Machine-learning estimates, not calculations

With ML-r2SCAN+rVV10, we obtain for WN (0001) on AlF3 (10-11) (remark: this method failed a lab check: work of separation) a work of separation of 1.39 J/m².

Calculations on ZrRh3 (111) on NaBiO3 (0001) with ML-r2SCAN+rVV10 (remark: this method failed a lab check: work of separation) yield a work of separation of 4.32 J/m².

With ML-r2SCAN+rVV10, we obtain for I4/mmm Y2BiO2(001) on Fm-3m Pt(100) a work of separation of 4.03 J/m².

With ML-r2SCAN+rVV10, we obtain for Gd2BiO2 (001) on YNi2 (100) a work of separation of 2.44 J/m².